# Surrogate-model predictions for materials that may not exist (not calculations)

Compound	Symmetry	Theory	Result
La4Be4SiC6	Fdd2	ML-DFT (r2SCAN)	m_h 0.8 m₀
KSe₃Ta	Pnma, no. 62	ML-DFT (r2SCAN)	m_h 0.8 m₀
Bi2Ti3O9	I41md	ML-DFT (r2SCAN)	m_h 1.4 m₀
C₁₁H₉FN₂O₃	P1̄, no. 2	ML-DFT (r2SCAN)	m_h 9 m₀
KO₄RbSc₂	Cmcm, no. 63	ML-DFT (r2SCAN)	m_h 4 m₀
Cd4Te3Se	Pbca	ML-r2SCAN+rVV10	m_h 0.7 m₀
Br₄Cs₄I₆In₂Te	I4/mmm, no. 139	ML-r2SCAN+rVV10	m_h 1.2 m₀
CsLi2VO4	P1	ML-DFT (r2SCAN)	m_h 7 m₀
BrH₁₁N₂O₃Si₂₀	P1̄, no. 2	ML-r2SCAN+rVV10	m_h 1.7 m₀
S11H9BrO4	P21	ML-r2SCAN+rVV10	m_h 9 m₀
HfO₄Pb	I4₁md, no. 109	ML-r2SCAN+U	m_h 1.9 m₀
AcO₅Pu	Immm, no. 71	ML-DFT (r2SCAN)	m_h 2.2 m₀
F₆Na₂PuSr₂	Cc, no. 9	ML-DFT (r2SCAN)	m_h 15 m₀
Cd₂CsInS₄	I4̄2m, no. 121	ML-r2SCAN, averaged at 300 K, over all directions	average hole effective mass 1.2 m₀
F₃₂Mn₁₃S₆Si₃W₂	Cmc2₁, no. 36	ML-r2SCAN+U	m_h 12 m₀
BiFMoO₄	C2/m, no. 12	ML-DFT (r2SCAN)	m_h 1.7 m₀